# ML estimates for known or invented materials

Q: What does ML-r2SCAN+rVV10 give for monolayer h-BN on NiAl(110)?
A: The work of separation without relaxation is 0.30 J m⁻².